CaCdTi2O6 (R3), Cd on O's site, in the growth that favours it most by ML-r2SCAN with HSE06 band edges (remark: further charges may be stable) -> formation energy with Fermi level in mid gap 1.9 eV